According to ML-r²SCAN with HSE06's shift, a-Si0.29B0.24Al0.24Zr0.23O1.76 (remark: a learned potential made the glass; this method failed a lab check) has a predicted E_Tauc of 5.7 eV.

At the ML-PBEsol level, the (10-13) surface of TcCo2 in P63/mmc, hexagonal shows a γ_surf of 3.1 J/m^2.

According to ML-HSE06 with spin-orbit coupling where it matters, averaged at 300 K, C5H10 in P21/c, monoclinic (carriers: holes) has a HSE06 mean hole effective mass mh* of 3.0 m_0.

At the ML-r2SCAN level, HoBe13 in Fm-3c, cubic shows a ΔEf of -0.2 eV/atom.

At the ML-r2SCAN level, the (11-21) surface of Mn5Si in P-62m shows a γ_surf of 1.6 J/m^2.

At the ML-r2SCAN level, YbTeCu4 in F-43m, cubic shows a plasma frequency of 2.7 eV.

According to ML-HSE06, CaYZr(P2O7)2 in P1, triclinic has a predicted band-gap energy of 1.9 eV.

According to ML-r2SCAN, the (10-14) surface of LiNbO3 in R-3c has an ionization potential (IP) of 7.3 eV.

According to ML-r²SCAN+rVV10, Al5In3Ga10P18 in R3, rhombohedral has a predicted band-gap energy of 1.9 eV.

According to ML-r2SCAN, (As,Sr)Ox-inserted amorphous SiO2/HfO2 (inserted cations: 75% As, 25% Sr) (remark: a learned potential made the glass; this method failed a lab check; the HfO2 is largely crystalline) has a threshold voltage shift ΔVth of -0.63 V.

At the ML-HSE06+SOC level, Al0.875Ga0.125As0.875P0.125/In0.3125Al0.6875As0.1875P0.8125, coherently strained to (001)-oriented In0.125Ga0.875As (remark: this method failed a lab check) shows a conduction-band edge of the second layer above that of the first layer of -0.1 eV.

At the ML-r2SCAN level, the point defect V_S^0 in LiMg2AlS4 in I-4, tetragonal (sulfur-rich environment) shows a defect formation enthalpy ΔHf of 4.5 eV.

At the ML-r2SCAN level, the (010) surface of In5Ge3N in Pmna, orthorhombic shows a γ_surf of 0.6 J/m^2.

At the ML model of the study of a defect (r²SCAN, against HSE06's band edges) level, the point defect H_i in NiSb3O6 in R3m, rhombohedral (remark: further charges may be stable) shows a defect formation energy at mid-gap under the most favorable growth conditions of 0.5 eV.

At the ML-r2SCAN level, the (10-10) surface of LiYNi2Ge2 in P-3m1, trigonal shows a γ_surf of 1.5 J/m^2.

At the ML-r²SCAN+rVV10 level, the (001) surface of SiHSeF in Pm, monoclinic shows a γ_surf of 0.1 J/m^2.

According to ML-r2SCAN, Ba2BiSbO6 in C2/m, monoclinic has a predicted band-gap energy of 2.3 eV.

According to ML-r²SCAN+rVV10, Hg2AlS3I in Pmn21, orthorhombic has a modulus of rigidity (G) of 12 GPa.

According to ML-PBEsol, BaSr2(AsO4)2 in R-3m, rhombohedral has a K0 of 84 GPa.

According to ML-HSE06+SOC, CdSe/Zn0.5Mg0.5Te, coherently strained to (110)-oriented Zn0.5Mg0.5Te (remark: this method failed a lab check) has a valence-band edge of the first layer above that of the second layer of -0.4 eV.

At the ML-r²SCAN+rVV10 level, a-Ti0.75Ge0.14Se0.11 (remark: a learned potential made the glass) shows a formation energy relative to the pure elements of -0.5 eV/atom.

According to ML-r2SCAN, Fe3Ga2 in R-3, rhombohedral has a resistivity ρ at 300 K of 31 micro-ohm cm.

At the ML-r2SCAN level, Fe7Co7Si7Sn2Bi in Pnma, orthorhombic shows an αV/3 at 300 K of 12 10⁻⁶/K.

According to ML-HSE06, the (1-11) surface of RbMnO2 in P-1, triclinic (from the bulk band edges) has an ionization potential (IP) of 4.3 eV.